| crystal | symmetry | system | theory | remark | result |
|---|---|---|---|---|---|
| amorphous 57ZrO2-23MgO-20WO3 (mol%) | - | - | ML-r²SCAN+rVV10 | a learned potential made the glass | Young's modulus 106 GPa |
| LiLa3Te4 | I4/mmm, #139 | - | ML-r²SCAN+rVV10 | - | shear modulus 25.8 GPa |
| Be2O(SO4) | C2/m, #12 | - | ML-r2SCAN meta-GGA | - | mean electron effective mass 0.62 electron masses |
| interface of In0.375Ga0.625As0.5Sb0.5 with GaAs0.25Sb0.75 grown on InAs(001) | - | - | ML-HSE06+SOC | this method failed a lab check | hole barrier from the first layer into the second -0.16 eV |
| Pd | Fm-3m, #225 | dilute solid solution of molybdenum | ML-r2SCAN meta-GGA | - | heat of solution from its element -0.71 eV |
| Nb3Ga–α-Ga2O3 (0001) interface | - | - | ML-r²SCAN with HSE06 band edges | this method failed a lab check | electron barrier 0.60 eV |
| Ca2Ti3ZnBi4O15 | P21/m, #11 | - | ML-r2SCAN meta-GGA | - | electronic permittivity 5.47 |
| Hf | P63/mmc, #194 | dilute solid solution of aluminum | ML-r2SCAN meta-GGA | - | heat of solution from its element -0.63 eV |